Approximate values: calculated results with some random noise added.

We report the approximate HSE06 hybrid DFT migration barrier (in all three dimensions) for B migration by the interstitial mechanism in ZnS (F-43m, zinc-blende, charge -1) as about 0.83 eV.
In the case of As migration by the interstitial mechanism in Si (Fd-3m, diamond-cubic, charge +1) (remark: In r2SCAN a form with the displaced host atom further from the guest, or the host further rearranged, lies up to 0.1 eV below the lowest compact form), the migration barrier (in all three dimensions) from approximate HSE06 hybrid DFT is 0.3 eV.
For migration of the Ti_Ga–V_Ga pair in wurtzite GaN (q = -2), approximate r2SCAN meta-GGA gives the migration barrier (within the (0 0 1) plane) as 2.55 eV.
For the migration barrier (within the (0 0 1) plane) of Br_i migration in bulk 2H-WSe2 (q = -1) (remark: r2SCAN's barrier changed by -0.36 eV from the smaller supercell to the larger, so it may not be converged in the cell's size), approximate r2SCAN meta-GGA yields about 1.8 eV.
For a system consisting of migration of the C_O–V_O pair in α-quartz GeO2 (q = -2), the approximate r2SCAN meta-GGA migration barrier (along [0 0 1]) is about 3.1 eV.
